Surrogate-model predictions

When BaAl2O4(0001)/CuInTe2(001) is calculated with ML-predicted r2SCAN+rVV10, the ideal work of separation (W_sep) is 0.47 J m⁻².
We ran ML-predicted r2SCAN+rVV10 on TiRe(110)/hexagonal NbN(10-10) and found that its ideal work of separation (W_sep) is 4.34 J m⁻².
We ran ML-predicted r2SCAN+rVV10 on Mo2N(001)/Ni3Se2(01-12) and found that its ideal work of separation (W_sep) is 2.05 J m⁻².
When Bi(0001)/Ta(110) is calculated with ML-predicted r2SCAN+rVV10, the ideal work of separation (W_sep) is 1.51 J m⁻².
When Tc(0001)/NdAlO3(10-11) is calculated with ML-predicted r2SCAN+rVV10 (remark: this method failed a lab check: work of separation), the ideal work of separation (W_sep) is 1.24 J m⁻².
When Nb3Sn(100)/ZnGeN2(010) is calculated with ML-predicted r2SCAN+rVV10 (remark: this method failed a lab check: work of separation), the ideal work of separation (W_sep) is 3.09 J m⁻².
When Fm-3m NdS(100) on P-3m1 La2O2S(0001) is calculated with ML-predicted r2SCAN+rVV10 (remark: this method failed a lab check: work of separation), the ideal work of separation (W_sep) is 0.94 J m⁻².
We ran ML-predicted r2SCAN+rVV10 on TaSi2(0001)/MgAg(111) and found that its ideal work of separation (W_sep) is 2.47 J m⁻².
When SrMg(110)/HfMo2(110) is calculated with ML-predicted r2SCAN+rVV10, the ideal work of separation (W_sep) is 2.26 J m⁻².
We ran ML-predicted r2SCAN+rVV10 on Ti(0001) bonded to LaGaO3(100) (remark: this method failed a lab check: a work of adhesion's change between two substrates) and found that its separation work is 3.72 J m⁻².
When Bi12GeO20(100)/Ca4Sb2O(001) is calculated with ML-predicted r2SCAN+rVV10, the ideal work of separation (W_sep) is 1.08 J m⁻².
When Fm-3m Au(110) on C2/m Ga2O3(100) is calculated with ML-predicted r2SCAN+rVV10 (remark: this method failed a lab check: work of separation), the ideal work of separation (W_sep) is 0.75 J m⁻².
When Co(0001) bonded to PtSi(111) is calculated with ML-predicted r2SCAN+rVV10 (remark: this method has passed no lab check, and failed one on pairs that react), the separation work is 3.29 J m⁻².
We ran ML-predicted r2SCAN+rVV10 on Na(110) on AlF3(10−10) (rhombohedral trifluoride structure) (remark: this method failed a lab check: a work of adhesion's change between two substrates) and found that its separation work is 0.84 J m⁻².
We ran ML-predicted r2SCAN+rVV10 on PaN(111)/WTe2(001) and found that its ideal work of separation (W_sep) is 1.98 J m⁻².
We ran ML-predicted r2SCAN+rVV10 on LaMg2(110)/YAg(110) and found that its ideal work of separation (W_sep) is 1.94 J m⁻².
We ran ML-predicted r2SCAN+rVV10 on W2B(001)/CaHI(001) (remark: this method failed a lab check: work of separation) and found that its ideal work of separation (W_sep) is 0.55 J m⁻².
When Fm-3m TiC(100) on Fm-3m GdSb(100) is calculated with ML-predicted r2SCAN+rVV10, the ideal work of separation (W_sep) is 1.97 J m⁻².
When A15 W(110)/Fe3Al2Si4(010) is calculated with ML-predicted r2SCAN+rVV10, the ideal work of separation (W_sep) is 5.37 J m⁻².
When LaGaO3(100)/Sr3V2O8(01-12) is calculated with ML-predicted r2SCAN+rVV10, the ideal work of separation (W_sep) is 1.53 J m⁻².
We ran ML-predicted r2SCAN+rVV10 on AuZn(100)/CuCl(110) (remark: this method failed a lab check: work of separation) and found that its ideal work of separation (W_sep) is 1.28 J m⁻².
We ran ML-predicted r2SCAN+rVV10 on WB(001)/AgAlSe2(103) (remark: this method failed a lab check: work of separation) and found that its ideal work of separation (W_sep) is 1.34 J m⁻².
When β-Co(110)/Nb3B4(101) is calculated with ML-predicted r2SCAN+rVV10, the ideal work of separation (W_sep) is 4.5 J m⁻².
We ran ML-predicted r2SCAN+rVV10 on Pca21 HfO2(110) on Pm-3m KMgF3(100) and found that its ideal work of separation (W_sep) is 1.34 J m⁻².